Crystal & Method & Remark & n-type Schottky barrier height [eV] \\
\hline
BePd/GaAs(001) & ML-r²SCAN with HSE06 band edges & this method failed a lab check & 0.69 \\
Pt$_{5}$Ga$_{3}$/Si(001) & ML-r²SCAN with HSE06 band edges & this method failed a lab check & 0.69 \\
PdH/SiGe(001) & ML-r²SCAN with HSE06 band edges & this method failed a lab check & 0.74 \\
Ni$_{2}$In$_{3}$/AlGaSb$_{2}$(110) & ML-r²SCAN with HSE06 band edges & this method failed a lab check & 0.47 \\
TiNi$_{2}$Ga/AlGaSb$_{2}$(001) & ML-r²SCAN with HSE06 band edges & this method failed a lab check & 0.39 \\
TiAl on O-terminated diamond(001) & ML-r²SCAN with HSE06 band edges & this method failed a lab check & 3.05 \\
MoNi$_{3}$/Si(001), with C segregated at the interface & ML-r²SCAN with HSE06 band edges & this method failed a lab check & 0.59 \\
TaNi$_{2}$Ga/GaSb(001) & ML-r²SCAN with HSE06 band edges & this method failed a lab check & 0.36 \\
TiCu2Al on GaN(10-10) & ML-r²SCAN with HSE06 band edges & this method failed a lab check & 0.66 \\
Ti$_{2}$N/3C-SiC(110) & ML-r²SCAN with HSE06 band edges & this method failed a lab check & 0.49 \\
La$_{5}$Si$_{3}$/3C-SiC(001) & ML-r²SCAN with HSE06 band edges & this method failed a lab check & 0.42 \\
ReO3 on InGaAs2(001) & ML-r²SCAN with HSE06 band edges & this method failed a lab check & 0.19 \\